Output of a DFT surrogate for materials that may not exist (not first-principles results):

Calculations on melt-quenched amorphous Si0.58Ta0.42OxNy (N/(N+O) = 0.36) with an ML model of a learned potential yield a specific mass of 4.92 g/cm^3.

With an ML model of a learned potential, we obtain for melt-quenched amorphous SiO2-SrO (38 mol% SrO, balance SiO2) a specific mass of 3.21 g/cm^3.

Calculations on melt-quenched amorphous Sb7Si16Te77 with an ML model of a learned potential yield a specific mass of 5.10 g/cm^3.

With an ML model of a learned potential, we obtain for melt-quenched amorphous As30Ge3Sb14Se46Te7 a specific mass of 4.67 g/cm^3.

Calculations on melt-quenched amorphous S17Sb14Se69 with an ML model of a learned potential yield a specific mass of 4.21 g/cm^3.

Calculations on melt-quenched amorphous Si0.68Y0.32OxNy (N/(N+O) = 0.36) with an ML model of a learned potential yield a specific mass of 3.58 g/cm^3.

With an ML model of a learned potential, we obtain for amorphous Ge19Sb6Te61Se14 a specific mass of 5.25 g/cm^3.

Calculations on amorphous Re oxide with an ML model of a learned potential yield a specific mass of 4.37 g/cm^3.

Calculations on melt-quenched amorphous As18S7Te75 with an ML model of a learned potential yield a specific mass of 5.50 g/cm^3.

With an ML model of a learned potential, we obtain for melt-quenched amorphous Y2O3-Ta2O5-SiO2 (29.6 mol% Ta2O5 and 14.8 mol% SiO2, balance Y2O3) a specific mass of 5.89 g/cm^3.

With an ML model of a learned potential, we obtain for amorphous Y59Si41 oxynitride with 21% N a specific mass of 4.31 g/cm^3.

With an ML model of a learned potential, we obtain for amorphous Sb65Al18Sc17 oxide a specific mass of 4.23 g/cm^3.

Calculations on amorphous Sb67La13Ti11Al9 oxide with an ML model of a learned potential yield a specific mass of 4.66 g/cm^3.

With an ML model of a learned potential, we obtain for melt-quenched amorphous Ge0.83Ta0.17OxNy (N/(N+O) = 0.28) a specific mass of 4.54 g/cm^3.

Calculations on amorphous Y53Si39La8 oxide with an ML model of a learned potential yield a specific mass of 4.34 g/cm^3.

With an ML model of a learned potential, we obtain for melt-quenched amorphous Si0.78Sr0.11Sc0.11O1.835 a specific mass of 2.59 g/cm^3.

Calculations on melt-quenched amorphous La2O3-SiO2 (40 mol% SiO2, balance La2O3) with an ML model of a learned potential yield a specific mass of 5.46 g/cm^3.

Calculations on melt-quenched amorphous Ta2O5-SiO2 (41.8 mol% Ta2O5, balance SiO2) with an ML model of a learned potential yield a specific mass of 4.88 g/cm^3.

Calculations on melt-quenched amorphous P11Se57Si32 with an ML model of a learned potential yield a specific mass of 3.06 g/cm^3.

Calculations on melt-quenched amorphous Si0.63Sc0.34Ta0.03OxNy (N/(N+O) = 0.16) with an ML model of a learned potential yield a specific mass of 3.04 g/cm^3.

Calculations on melt-quenched amorphous As34Sb34Te32 with an ML model of a learned potential yield a specific mass of 5.77 g/cm^3.

With an ML model of a learned potential, we obtain for melt-quenched amorphous La2O3-SiO2-Al2O3 (40.2 mol% La2O3 and 11.4 mol% Al2O3, balance SiO2) a specific mass of 4.78 g/cm^3.

With an ML model of a learned potential, we obtain for amorphous Ge25Te20Se50S5 a specific mass of 4.24 g/cm^3.

With an ML model of a learned potential, we obtain for melt-quenched amorphous SiO2-Al2O3-Sc2O3 (23.4 mol% Al2O3 and 3.2 mol% Sc2O3, balance SiO2) a specific mass of 2.44 g/cm^3.

With an ML model of a learned potential, we obtain for melt-quenched amorphous Ti0.86Sc0.14O1.93 a specific mass of 4.32 g/cm^3.

Calculations on amorphous S57Ti43 oxynitride with 28% N with an ML model of a learned potential yield a specific mass of 3.62 g/cm^3.

Calculations on melt-quenched amorphous SiO2-MgO (26 mol% MgO, balance SiO2) with an ML model of a learned potential yield a specific mass of 2.35 g/cm^3.

Calculations on amorphous Si31As19Ga18S32 with an ML model of a learned potential yield a specific mass of 3.28 g/cm^3.

Calculations on melt-quenched amorphous Ge19Se66Te15 with an ML model of a learned potential yield a specific mass of 4.29 g/cm^3.

Calculations on amorphous Ge50Mg50 oxide with an ML model of a learned potential yield a specific mass of 3.45 g/cm^3.

With an ML model of a learned potential, we obtain for amorphous Sb8Te11S81 a specific mass of 2.94 g/cm^3.

Calculations on melt-quenched amorphous Si0.87Ta0.13OxNy (N/(N+O) = 0.37) with an ML model of a learned potential yield a specific mass of 3.40 g/cm^3.